Q: What does ML-r2SCAN with HSE06 band edges give for interstitial Sr in Ca5SrO6 (C2/m) (in the growth that favours it most) (remark: further charges may be stable)?
A: The formation energy with the Fermi level at midgap is 4.69 eV.

Q: What does ML-r2SCAN give for Sb in the W matrix (T = 800 K)?
A: The free energy of solute segregation to grain boundaries is -1.81 eV.

Q: What does ML-r2SCAN give for amorphous In55La29Sn16 oxide (remark: a learned potential made the glass)?
A: The zero-frequency dielectric constant is 18.2.

Q: What does an ML model of the study of adsorption in HSE06 (starting from r2SCAN's structures) give for the (001) monoclinic Ba$_5$AlAt$_5$ surface (C2/m, monoclinic)?
A: The S adsorption energy (HSE06) is -1.96 eV.

Q: What does ML-r2SCAN+rVV10 give for CdTe (110) grown on MgPdF$_6$ (01$\bar{1}$2) (remark: this method failed a lab check)?
A: The work of separation is 0.61 J m⁻².

Task: estimate the ML-r2SCAN result for a-SiO$_2$/(Pm,La)O$_x$/a-HfO$_2$ (Pm:La = 75:25 in the interlayer) (remark: a learned potential made the glass; this method failed a lab check; the HfO2 is largely crystalline).
Answer: gate threshold voltage shift -0.580 V

Q: What does ML-r2SCAN give for the (201) surface of Sc2FeGe2 (P4/mbm)?
A: The E$_{vac}$ − E$_F$ is 4.08 eV.

Task: estimate the ML-r2SCAN result for W2Cd (Cmme).
Answer: K$_0$ 175 GPa

Q: What does ML-HSE06 give for N on S's site in Ca2SiS4 (Pnma) (remark: further charges may be stable)?
A: The (0/-1) defect level above the top of the valence band is 1.07 eV.

Task: estimate the ML-r2SCAN result for monoclinic Al(TeO$_4$)(OH) (C2/c, monoclinic) (remark: without LO-TO splitting).
Answer: maximum zone-center phonon frequency (no LO-TO splitting) 3598 cm-1

Task: estimate the ML-r2SCAN result for the (001) monoclinic ZnBeSi$_2$N$_4$ surface (Pc, monoclinic).
Answer: E$_{surf}$ 2.31 J m⁻²

Q: What does ML-r2SCAN with HSE06 band edges give for the ScSi/c-BN (001) interface (remark: this method failed a lab check)?
A: The n-type barrier height is 3.38 eV.